Within ML-r2SCAN+rVV10, melt-quenched amorphous B2O3-doped Al2O3 (5 mol% B2O3) (remark: a learned potential made the glass) is found to have a bond length (mean) of 1.794 Å.

Within ML-r²SCAN, Ba3 P6 Si4 (space group P21/m) (300 K) is found to have a median group velocity of heat-carrying phonons of 2.12 km s⁻¹.

V6RuIr (space group Pm-3) was studied in ML-r²SCAN, where its cohesive energy equals 5.60 eV atom⁻¹.

a cubic Nb3Al2C(100)/cubic PbTe(111) stack, fit 2 was studied in ML-r2SCAN+rVV10, where its minimum atom–atom distance between film and substrate equals 2.50 Å.

Within ML-r2SCAN+rVV10, Br1 Cl1 F1 La1 (space group R3m) is found to have a m*_DOS,h of 4.6 m_0.

Within ML-r2SCAN+rVV10 and r2SCAN, Cu2 Se2 Si1 Te2 Zn1 (space group Fmm2) is found to have a highest longitudinal piezoelectric coefficient g of 12 mV m/N.

Au3 Ba2 Mg1 Sb4 (space group P-4m2) was studied in ML-r2SCAN+rVV10, where its stiffness coefficient c12 equals 51 GPa.

Within ML-r2SCAN+rVV10 and r2SCAN, Zn2Ge2SbP3 (space group C2) is found to have a longitudinal d_max of 0.9 pC/N.

CuH10C10As2O2I (space group C2) was studied in ML-r2SCAN+rVV10 and r2SCAN, where its vibrational frequency with the highest IR intensity equals 1860 cm^-1.

Within ML-r2SCAN+rVV10 and r2SCAN, S2 Tl2 Zn1 (space group Cmc21) is found to have a total infrared intensity of 1786 km/mol.

Nb10V3Cu3O30 (space group P4/nmm) was studied in ML-r2SCAN+U, where its estimated min. direct gap equals 0.41 eV.

a tetragonal NbO2(100)/cubic K2SnCl6(111) stack was studied in ML-r2SCAN+rVV10, where its minimum atom–atom distance between film and substrate equals 2.53 Å.

Al3 Cl4 In3 Ni2 Y4 (space group Pmm2) was studied in ML-r²SCAN, where its interband contribution to ε2 at 1 eV equals 16.2.

Within ML-r2SCAN+rVV10, melt-quenched amorphous H53Ga29N18 (ρ = 2.417 g/cm³) (remark: a learned potential made the glass; the potential biases the coordination) is found to have an average coordination number of 4.2.

Ag8 B1 Ga2 (space group C2/m) was studied in ML-r²SCAN, where its percentage of solar radiation absorbed by an opaque slab equals 24.9 %.

Cd1 Na2 S4 Sn1 (space group R3c) was studied in ML-r²SCAN, where its estimated Eg^dir (with SOC) equals 2.15 eV.

Within ML-r2SCAN, of the electrons alone, at long wavelengths, La1 O2 (space group C2/m) is found to have an optical anisotropy Δn of 0.091.

Within ML-r²SCAN, Ag3 Au1 Cr9 Hf2 Ti6 (space group I-42d) is found to have a product of resistivity and electron mean free path along the most favourable axis of 21.6 ×10⁻¹⁶ Ω m².

Hf4 Ir1 Mn1 Os2 (space group P4/mmm) was studied in ML-r²SCAN, where its Young's modulus (Y) equals 281 GPa.

Al2 Ca2 O5 (space group Ima2) was studied in ML-r²SCAN, where its square of the maximum thickness-mode electromechanical coupling factor equals 1.11 %.

Within ML-r²SCAN, Ag1 Pt1 Zn4 (space group P4/mmm) is found to have a minimum unscreened plasma energy over polarizations of 7.38 eV.

Mg1 O12 Rh3 Sr4 (space group Im-3m) was studied in ML-r²SCAN, where its cohesive energy equals 4.97 eV atom⁻¹.

Within ML-r2SCAN with HSE06 band edges, the CuTe–Ge(100) interface (remark: this method failed a lab check) is found to have a hole Schottky barrier of 0.17 eV.

Within ML-r2SCAN+rVV10, P63/mmc Os(0001) on P-4m2 CdZnTe2(100) [zincblende (110)], fit 3 is found to have a minimum atom–atom distance between film and substrate of 2.60 Å.